Estimated by a model fitted to DFT

ZnTe (110) [F-43m] covered by PbF2 (110) [Fm-3m] by ML-predicted r²SCAN+rVV10 -> work of separation W_sep 0.64 J/m^2
Rh2P (100) [Fm-3m] covered by ZrNi3 (10-11) [P63/mmc] by ML-predicted r²SCAN+rVV10 -> work of separation W_sep 4.83 J/m^2
Li (100) [Im-3m] covered by ZrRu (100) [Pm-3m] by ML-predicted r²SCAN+rVV10 -> work of separation W_sep 2.53 J/m^2
LaNbO4 (110) [C2/c] covered by BiVO4 (110) [C2/c] by ML-predicted r²SCAN+rVV10 -> work of separation W_sep 1.38 J/m^2